Surrogate-model predictions

## θ-Al2O3, complex of Ga on the Al sublattice and one Te atom in place of a host O atom at nearest-neighbour separation
ML-HSE06 results
remark: shallow levels aren't counted
position of the +4/+3 level above the VBM: 0.31 eV

## anatase TiO2 in I41/amd, complex of Mg substituting for Ti and a Cr atom at an interstitial site
ML-estimated HSE06 results
reaction energy gain for Mg_Ti(-2) + Cr_i(+2) → Mg_Ti–Cr_i(0): 0.78 eV

## HfZrO4 in Pc, nearest-neighbor pair of substitutional Re on the Hf sublattice and a Mg atom occupying a Hf site, an ordered alloy
ML-estimated HSE06 results
remark: shallow levels aren't counted
transition level above valence band (-4/-5): 5.36 eV

## orthorhombic Si2N2O, nearest-neighbour pair of the P_Si substitutional defect and Sr occupying one Si site
ML-HSE06 results
binding energy (positive if they attract) (Fermi level at mid-gap): 2 eV

## ZrO2, interstitial Na atoms [+1], tetragonal
ML-estimated HSE06 results
migration barrier: 2 eV

## zinc-blende AlAs, Na_Al substitutional defect and Sc substituting for Al on neighbouring sites
ML-estimated HSE06 results
binding energy (positive if they attract) (Na_Al(-2) + Sc_Al(0) → Na_Al–Sc_Al(-2)): 0.01 eV

## rutile SnO2 in P42/mnm, Si-on-Sn substitution and the Ta_Sn substitutional defect on neighbouring sites
surrogate HSE06 results
reaction energy gain for Si_Sn(+1) + Ta_Sn(+1) → Si_Sn–Ta_Sn(+2): -0.07 eV

## hafnon, HfSiO4, one La atom in place of a host Hf atom directly beside Ge occupying one Hf site
estimated HSE06 results
remark: shallow levels aren't counted
0/-1 transition level relative to the CBM (downward): 6.44 eV

## CuAu-I ordered InGaAs2 in P-4m2, interstitial F beside interstitial Cr, an ordered alloy
ML-estimated HSE06 results
binding energy with pair and constituents neutral: 1.18 eV

## monoclinic Ga2O3, complex of Al at a Ga site and a Fe atom occupying a Ga site
surrogate HSE06 results
energy lowering upon pairing, Al_Ga(0) + Fe_Ga(-1) → Al_Ga–Fe_Ga(-1): 0.01 eV

## InGaZnO4 in P2/m, complex of a single Co interstitial and the Na-on-Zn substitution at nearest-neighbour separation, an ordered alloy
estimated HSE06 results
remark: shallow levels aren't counted
+2/+1 transition level relative to the CBM (downward): 2.42 eV

## zinc-blende SiGe, one B atom in place of a host Si atom in the first coordination shell of substitutional Cd on the Si site, an ordered alloy
ML-HSE06 results
remark: shallow levels aren't counted
location of ε(-2/-3) above the valence band edge: 0.88 eV